Machine-learning estimates, not calculations

NbAs2 (001)/FeAl3Si2 (110) interface / ML-predicted r2SCAN+rVV10 / work of interfacial separation 2.86 J/m^2
TiSb2 (112)/TiH2 (101) interface / ML-predicted r2SCAN+rVV10 / work of interfacial separation 1.8 J/m^2
Ti8Se3 (001)/AlP (110) interface / ML-predicted r2SCAN+rVV10 (remark: this method failed a lab check: work of separation) / work of interfacial separation 1.97 J/m^2
Sr(001) on La-ended La2SiO5(010) (X1 oxyorthosilicate structure) / ML-predicted r2SCAN+rVV10 (remark: this method failed a lab check: a work of adhesion's change between two substrates) / work of separation (WoS) 0.74 J/m^2
NiS (11-20)/YRh2 (100) interface / ML-predicted r2SCAN+rVV10 / work of interfacial separation 3.35 J/m^2
NaTmS2 (10-14)/CdF2 (110) interface / ML-predicted r2SCAN+rVV10 / work of interfacial separation 1.28 J/m^2
Cmc21 MoP2(010) on Fm-3m Cu(110) / ML-predicted r2SCAN+rVV10 / work of interfacial separation 2.19 J/m^2
NiCl2 (0001)/Na2S (111) interface / ML-predicted r2SCAN+rVV10 / work of interfacial separation 0.25 J/m^2